Surrogate-model predictions

[estimated HSE06] 3C-SiC (F-43m), B_Si substitution next to substitutional beryllium on the silicon sublattice: binding energy at E_F = the conduction band's bottom = -1.04 eV
[surrogate HSE06] crystalline InGaZnO4, with Ga and Zn ordered in rows, substitutional Be on the In sublattice beside an Al_Zn substitution: binding energy of the complex formed via Al_Zn(+1) + Be_In(-1) → Al_Zn–Be_In(0) = 0.41 eV
[surrogate HSE06] bixbyite In2O3 (Ia-3), Li on the In sublattice paired with one Be atom in place of a host In atom at nearest-neighbour distance: pair binding energy (Be_In(0) + Li_In(-1) → Be_In–Li_In(-1)) = 1.15 eV
[estimated HSE06] monoclinic HfO2, nearest-neighbour pair of the Fe-on-Hf substitution and Li at an interstitial site: energy gain upon Fe_Hf(-1) + Li_i(+1) → Fe_Hf–Li_i(0) = 0.68 eV
[estimated HSE06] zinc-blende GaP, interstitial Cr next to interstitial F: energy released by the reaction Cr_i(0) + F_i(-1) → Cr_i–F_i(-1) = 0.44 eV
[surrogate HSE06] wurtzite GaN, Be_i interstitial beside a tungsten atom occupying a gallium site: charge-neutral pair binding energy = 1.16 eV
[ML-estimated HSE06] monoclinic ZrO2, Cl-on-O substitution immediately neighbouring Na on the Zr sublattice: Fermi-level-dependent binding energy at the conduction band's bottom = 1.14 eV
[ML-predicted HSE06] zinc-blende GaAs, magnesium at a gallium site paired with a P_Ga substitution: fixed-charge binding energy for Mg_Ga(-1) + P_Ga(0) → Mg_Ga–P_Ga(-1) = 0.21 eV
[ML-estimated HSE06] monoclinic Ga2O3, nearest-neighbour pair of Ni occupying one Ga site and one La atom in place of a host Ga atom: pair binding energy (La_Ga(0) + Ni_Ga(+1) → La_Ga–Ni_Ga(+1)) = 0.25 eV
[estimated HSE06] rhombohedral LaAlO3 (R-3c), nearest-neighbor pair of silicon substituting for aluminum and substitutional indium on the lanthanum sublattice: pair binding energy at total charge +2 = -0.04 eV
[estimated HSE06] zinc-blende SiGe, Cu_Ge-Na_i complex, an ordered alloy: binding energy at E_F = the conduction band's bottom = 1.31 eV
[ML-estimated HSE06] zinc-blende InP, Re at an In site beside a Be_In substitution: binding energy (positive if they attract) (Be_In(-1) + Re_In(0) → Be_In–Re_In(-1)) = 0 eV